Estimates for ideal, clean interfaces

1. Tl(0001) on RuSi(110) (caesium chloride structure): surrogate r2SCAN+rVV10 (remark: this method has passed no lab check, and failed one on pairs that react) ideal work of separation (W_sep) 1.44 J/m^2
2. HfH2 (101) with a Ta (110) overlayer: surrogate r2SCAN+rVV10 separation work 3.78 J/m^2
3. PtSn (10-11) with a CoAl (100) overlayer: surrogate r2SCAN+rVV10 separation work 3.79 J/m^2
4. Fd-3m C(111) on P2/c ZnWO4(110): surrogate r2SCAN+rVV10 separation work 2.21 J/m^2
5. 6H SiC (0001)B with a Ta4AlC3 (0001) overlayer: surrogate r2SCAN+rVV10 (remark: this method failed a lab check: work of separation) separation work 5.4 J/m^2
6. MoB (112)–Pt (001) interface: surrogate r2SCAN+rVV10 (remark: this method has passed no lab check, and failed one on pairs that react) ideal work of separation (W_sep) 4.59 J/m^2
7. CuInS2 (103) with a BaMoO3 (111) overlayer: surrogate r2SCAN+rVV10 (remark: this method failed a lab check: work of separation) separation work 2.44 J/m^2
8. InGaSb2 (112) [zincblende (110)] with a K3AuO (110) overlayer: surrogate r2SCAN+rVV10 separation work 0.31 J/m^2
9. P42/mnm MoO2(101) on C2/m Pt3Si(11-1): surrogate r2SCAN+rVV10 separation work 2.59 J/m^2
10. MgSiAs2 (101) with a CrO2 (110) overlayer: surrogate r2SCAN+rVV10 (remark: this method failed a lab check: work of separation) separation work 1.47 J/m^2
11. RbTmS2 (0001) with a LaSF (001) overlayer: surrogate r2SCAN+rVV10 separation work 0.22 J/m^2
12. Pt (110) with a SrHg (100) overlayer: surrogate r2SCAN+rVV10 separation work 3.76 J/m^2
13. Pm-3m LuPd(110) on P-3m1 SrMg2Bi2(0001): surrogate r2SCAN+rVV10 (remark: this method failed a lab check: work of separation) separation work 1.38 J/m^2
14. NbC (100) with a ScGe2 (021) overlayer: surrogate r2SCAN+rVV10 separation work 1.63 J/m^2
15. Pm-3m CsBr(110) on I-42d AgAlSe2(101): surrogate r2SCAN+rVV10 separation work 0.35 J/m^2
16. Fm-3m Ir(100) on Pm-3m KHgF3(110): surrogate r2SCAN+rVV10 (remark: this method failed a lab check: work of separation) separation work 1.88 J/m^2